Approximate values from a learned model for real and hypothetical materials

Calculations on the (112) surface of Cu3Al in I4/mmm with ML-PBEsol yield a work function Φ of 4.92 eV.
With ML-HSE06, we obtain for the point defect Li(Cd) in Cd1 S1 Se4 Zn4 in Imm2 (remark: further charges may be stable) a transition level ε(0/−) measured from the VBM of 0.08 eV.
Calculations on the point defect Mn(Rb) in Cr1 P2 Rb1 Se7 in C2 (in the growth that favours it most) with ML-r²SCAN+rVV10 with HSE06 band edges (remark: further charges may be stable) yield a defect formation energy E^f for a mid-gap Fermi level of 1.54 eV.
Calculations on MoO3(100) on a BiO2(111) substrate with ML-r²SCAN+rVV10 with HSE06 band edges yield a barrier height for holes going from MoO3 to BiO2 of -1.25 eV.
Calculations on Mg1 Pb4 S5 in R-3m with ML-PBE0 yield a predicted energy gap of 1.51 eV.
With ML-r²SCAN+rVV10 with HSE06 band edges, we obtain for rhombohedral BaTiO3(11-20) on a Sb2S3(100) substrate a barrier height for holes going from BaTiO3 to Sb2S3 of -1.71 eV.
With ML-r²SCAN+rVV10 with HSE06 band edges, we obtain for single-layer MoSSe (S side down)/Ga(010) (remark: this method failed a lab check) an n-type Schottky barrier height of 0.42 eV.
Calculations on Mg1 N3 Ta1 Ti1 in P6_3mc with ML-r²SCAN yield an intraband plasma energy at the r2SCAN level of 1.77 eV.